1. palladium molybdenum silicide (Pd$_2$MoSi$_6$) [No. 21]: ML-r²SCAN least unscreened plasma energy over polarisations 1.8 eV